Surrogate-model predictions

We ran estimated r2SCAN+rVV10 on the VTc(100)/monoclinic HfO2(11-1) interface (remark: this method failed a lab check: work of separation) and found that its separation work is 2.77 J/m2.
When the PaIr3(100)/Ca4Sb2O(001) interface is calculated with estimated r2SCAN+rVV10 (remark: this method failed a lab check: work of separation), the separation work is 2.15 J/m2.
When Pnma SrH2(100) on Cmcm BaZnOS(011) is calculated with estimated r2SCAN+rVV10, the separation work is 0.82 J/m2.
When Fd-3m YIr2(100) on Fm-3m ThN(100) is calculated with estimated r2SCAN+rVV10, the separation work is 3.19 J/m2.
When the CdAs2O6(10-11)/Te3SeO8(001) interface is calculated with estimated r2SCAN+rVV10, the separation work is 0.65 J/m2.
We ran estimated r2SCAN+rVV10 on the RbLaS2(0001)/Mg2Sn(111) interface and found that its separation work is 0.18 J/m2.
When P4/mbm Mo3B2(201) on R-3c GaF3(10-14) is calculated with estimated r2SCAN+rVV10 (remark: this method failed a lab check: work of separation), the separation work is 1.52 J/m2.
We ran estimated r2SCAN+rVV10 on Pm-3m Ni3Si(100) on Pnnm CuSe2(010) and found that its separation work is 2.57 J/m2.
When the ThNi2(10-10)/Ca(110) interface is calculated with estimated r2SCAN+rVV10, the separation work is 3.06 J/m2.
We ran estimated r2SCAN+rVV10 on the Mn2Au(110)/Co2FeAl(110) interface and found that its separation work is 3.34 J/m2.
When the Ta2Se3(10-1)/Nb3Ge(100) interface is calculated with estimated r2SCAN+rVV10, the separation work is 1.91 J/m2.
When the CuAl(001)/As2O5(100) interface is calculated with estimated r2SCAN+rVV10 (remark: this method failed a lab check: work of separation), the separation work is 3.07 J/m2.
When Cmce Bi2TeO6(110) on Pnma LaAsTe(100) is calculated with estimated r2SCAN+rVV10, the separation work is 1.81 J/m2.
When P21/c LaTaO4(100) on Pnma LaRhO3(001) is calculated with estimated r2SCAN+rVV10, the separation work is 1.57 J/m2.
When P6/mmm YCo5(11-21) on R-3m KErTe2(10-14) is calculated with estimated r2SCAN+rVV10 (remark: this method failed a lab check: work of separation), the separation work is 1.71 J/m2.
We ran estimated r2SCAN+rVV10 on the HoS(100)/Ca(100) interface and found that its separation work is 1.31 J/m2.
When Rh(001) on MgWO4(−111) (wolframite structure) is calculated with estimated r2SCAN+rVV10 (remark: this method failed a lab check: a work of adhesion's change between two substrates), the ideal work of separation (W_sep) is 1.26 J/m2.
We ran estimated r2SCAN+rVV10 on the TiSi2(010) [Cmcm]/MgI2(0001) interface (remark: this method failed a lab check: work of separation) and found that its separation work is 0.51 J/m2.
We ran estimated r2SCAN+rVV10 on the AlB2(10-11)/Sr2TiO4(001) interface (remark: this method failed a lab check: work of separation) and found that its separation work is 1.12 J/m2.
We ran estimated r2SCAN+rVV10 on the MgO2H2(0001)/La4Ti3O12(0001) interface and found that its separation work is 1.21 J/m2.
When the Nb3Te(111)/Ir(100) interface is calculated with estimated r2SCAN+rVV10, the separation work is 5.38 J/m2.
We ran estimated r2SCAN+rVV10 on P4/nmm CuMnAs(001) on Immm Na2PtO2(011) (remark: this method failed a lab check: work of separation) and found that its separation work is 0.86 J/m2.
We ran estimated r2SCAN+rVV10 on I4/m Ti5Te4(100) on Pnma Ni2Ge(001) and found that its separation work is 1.57 J/m2.
When the CoPt(101)/Sc5Si3(10-10) interface is calculated with estimated r2SCAN+rVV10, the separation work is 4.13 J/m2.
When I41md NbAs(001) on P-3m1 CaMg2As2(10-11) is calculated with estimated r2SCAN+rVV10 (remark: this method failed a lab check: work of separation), the separation work is 1.91 J/m2.
We ran estimated r2SCAN+rVV10 on the Pd3Sn(100)/Gd2BiO2(001) interface and found that its separation work is 3.5 J/m2.
When the NdGa2(0001)/Ti2AlC(0001) interface is calculated with estimated r2SCAN+rVV10, the separation work is 3.72 J/m2.
When I4/mcm CuAl2(110) on P63mc CdSe(10-10) is calculated with estimated r2SCAN+rVV10 (remark: this method failed a lab check: work of separation), the separation work is 0.96 J/m2.
When the TaO2(110)/ferroelectric orthorhombic HfO2(100) interface is calculated with estimated r2SCAN+rVV10 (remark: this method failed a lab check: work of separation), the separation work is 1.88 J/m2.
We ran estimated r2SCAN+rVV10 on the LaCuO2(01-12)/MgH2(110) interface and found that its separation work is 0.99 J/m2.
We ran estimated r2SCAN+rVV10 on the Mo2C(101)/CaBr2(100) interface (remark: this method failed a lab check: work of separation) and found that its separation work is 0.8 J/m2.
We ran estimated r2SCAN+rVV10 on the TaSi2(10-11)/TlI(010) interface (remark: this method failed a lab check: work of separation) and found that its separation work is 0.6 J/m2.